Estimated by a model fitted to DFT

| formula | method | remark | work of separation per unit area [J/m^2] |
|---|---|---|---|
| hexagonal TaSi2 (0001)/hexagonal Co (10-11) interface | ML-estimated r2SCAN+rVV10 | - | 4.81 |
| α-Pa (101)/orthorhombic MgGeN2 (010) interface | ML-estimated r2SCAN+rVV10 | this method failed a lab check: work of separation | 3.43 |
| cubic PrB6 (111)/tetragonal YPO4 (110) interface | ML-estimated r2SCAN+rVV10 | this method failed a lab check: work of separation | 0.98 |
| tetragonal Hf3Ge2 (110)/4H SiC (11-20) interface | ML-estimated r2SCAN+rVV10 | this method failed a lab check: work of separation | 3.35 |
| cubic TaN (100)/orthorhombic SrSi6N8 (100) interface | ML-estimated r2SCAN+rVV10 | this method failed a lab check: work of separation | 2.42 |
| TiSi2 (001) (Cmcm)/hexagonal TaSi2 (0001) interface | ML-estimated r2SCAN+rVV10 | - | 3.32 |
| bcc Nb (111)/rhombohedral RbLuS2 (10-14) interface | ML-estimated r2SCAN+rVV10 | this method failed a lab check: work of separation | 1.36 |
| Fm-3m Al(100) on Fm-3m Fe3Al(110) | ML-estimated r2SCAN+rVV10 | - | 3.49 |
| pyrite-type PdAs2 (100)/fcc Al (111) interface | ML-estimated r2SCAN+rVV10 | - | 1.58 |
| bcc Ta (110)/rhombohedral MgB9N (0001) interface | ML-estimated r2SCAN+rVV10 | this method failed a lab check: work of separation | 3.88 |
| tetragonal TiAl3 (101)/monoclinic TaON (100) interface | ML-estimated r2SCAN+rVV10 | this method failed a lab check: work of separation | 2.52 |
| MAX-phase Ti2AlN (0001)/rhombohedral MgCN2 (01-12) interface | ML-estimated r2SCAN+rVV10 | this method failed a lab check: work of separation | 1.44 |